Estimated by a model fitted to DFT

{"formula": "tetragonal NbAs(001)/monoclinic NbSe3(001)", "xc": "ML-estimated r²SCAN+rVV10", "work of separation [J/m²]": 3.51}
{"formula": "Cmc21 Si2N2O(110) on P21/c Sr2B2O5(100)", "xc": "ML-estimated r²SCAN+rVV10", "work of separation [J/m²]": 1.53}